Estimates, from a fitted model

Each compound, then its ML-estimated Young's modulus [GPa]
Hf2N2O 250
Ge0.92Sn0.08O2 180
Co6Ni16P7 190
Sm5Co19P12 230
RhScTi 80
SrSi1.99Ga0.01 80
Cr5Ni2Ge3 170
Ba0.42Ni4Sb7.76Sn4.24 110
Fe3.05Ge0.95N0.95 230
B2Hf0.5Re0.5 470
Ge3S5 33
AlSbSe4 27
Ti0.7V0.3C 480
Pd3H 130
TaCr2SbTe8 48
K0.99Cs0.01YBiP2HO9 80
Hf3GeC2 300
Hf0.4Ti0.6 120
Sb0.4222B3.7998C 380
V0.8Ta0.2 (space group No. 229) 120
Ti0.9Dy0.1Bi 110
Er6FeSb2 (space group P-62m) 90
HfMg2Mn2Ge2C 170
MoNiV 250
SrNi2 80
SrTb6Dy2O13 180
HfNbTaAlVC5 410
GeO4N4H10 28
CeSn2Zn2 78
Ti0.54Mo0.46C 503
GeP2 76
HfNb4C5 480